Estimates for ideal, clean interfaces

## Nb(110)/C40-type NbSi₂(11−21)
ML-predicted r²SCAN+rVV10 results
remark: this method has passed no lab check, and failed one on pairs that react
work of separation: 4.19 J/m²

## SiO₂(100) [P4₁2₁2] covered by Ni(110)
ML-predicted r²SCAN+rVV10 results
remark: this method failed a lab check: work of separation
work of separation: 2.54 J/m²

## Pm-3m TbHg(100) on R-3m RbSmO2(10-14)
ML-predicted r²SCAN+rVV10 results
remark: this method failed a lab check: work of separation
work of separation: 1.54 J/m²

## B₆O(0001) covered by LaMg₃(111)
ML-predicted r²SCAN+rVV10 results
remark: this method failed a lab check: work of separation
work of separation: 3.77 J/m²